## Pm-3m ZrRu(110) on P3121 GaPO4(0001)
ML-r2SCAN+rVV10 results
remark: this method failed a lab check
interfacial work of separation: 2.8 J/m2

## Li₆Zn₃Fe₅Au₃Se₃ (Pmmn)
ML-r2SCAN+D4 results
enthalpy of formation: -0.4 eV atom⁻¹

## TiSn₂O₄ (P4₂/mbc), niobium at the titanium position (Nb_Ti)
ML-HSE06 hybrid DFT results
remark: further charges may be stable
(+/0) level relative to the valence band maximum: 1.3 eV

## Pb₂TmSbO₆ (R3̄)
ML-r2SCAN meta-GGA results
hole effective mass mh*: 1.4 m_e